A fitted model's guesses for known or invented materials (not calculations).

With ML-r2SCAN+rVV10, we obtain for amorphous In13Se46Si41 (remark: a learned potential made the glass) a Young's modulus of 32.7 GPa.
Calculations on Rb4TlPb2GaF12 (P21/m, no. 11) with ML-hybrid DFT (HSE06) yield a predicted band gap of 5.12 eV.
Calculations on ZnGa5NiAg2Ru3 (C222, no. 21) with ML-DFT (r2SCAN) yield a formation energy of -0.22 eV per atom.
With ML-r2SCAN+rVV10 with HSE06 band edges, we obtain for tetragonal CuAu(101) on rhombohedral CaCN2(01-12) (remark: this method failed a lab check) an electron barrier of 2.91 eV.
With an ML model of the study of a defect (r2SCAN, against HSE06's band edges), we obtain for the H interstitial (H_i) in CdZnSi2P4 (I-4, no. 82) (remark: further charges may be stable) a defect's formation energy in mid-gap, under the growth that favours it of 1.55 eV.
Calculations on amorphous Pb72H28 (mass density 2.199 g cm⁻³) with ML-r2SCAN+rVV10 (remark: a learned potential made the glass) yield a Young's modulus of 41.8 GPa.
With ML-r2SCAN+rVV10, we obtain for amorphous S25Te69Ge6 (remark: a learned potential made the glass) a density of 4.98 g/cm³.
Calculations on the Zn0.9375Cd0.0625S0.375Te0.625/Al0.5625Ga0.4375As heterojunction, strained to GaAs (110) with ML-HSE06 with spin–orbit coupling (remark: this method failed a lab check) yield an electron barrier from the first layer into the second of 0.08 eV.
Calculations on migration of the Li vacancy in CsLiZnO2 (I-4m2, no. 119) (ion charge: 1, path: the easiest) with ML-HSE06 on a learned potential's paths yield a migration barrier of 0.88 eV.
Calculations on amorphous SiO2-B2O3-K2O (molar ratio 71.8:23.1:5.1) with ML-DFT (r2SCAN) (remark: a learned potential made the glass) yield a static dielectric constant of 4.21.
With ML-DFT (r2SCAN), we obtain for a single antimony impurity atom in palladium (Fm-3m, no. 225) a heat of solution from its element of -1.73 eV.
With ML-HSE06 with spin–orbit coupling, we obtain for InAs0.875Sb0.125/Al0.0625Ga0.9375Sb on InP(110) (remark: this method failed a lab check) a hole barrier from the first layer into the second of -0.46 eV.
Calculations on amorphous Al2O3-BaO-SiO2 (molar ratio 33.3:57.3:9.3) with ML-DFT (r2SCAN) (remark: a learned potential made the glass) yield a static dielectric constant of 11.4.
Calculations on the (0001) surface of SrLa2O4 (R-3m) with ML-DFT (r2SCAN) yield an ionization energy of 4.99 eV.
With ML-r2SCAN+rVV10, we obtain for CsNaZrS3 (C2/c, no. 15) a bulk modulus of 29.7 GPa.
With ML-DFT (r2SCAN), we obtain for TiNbAuSn (Pmmm) a formation energy of -0.30 eV per atom.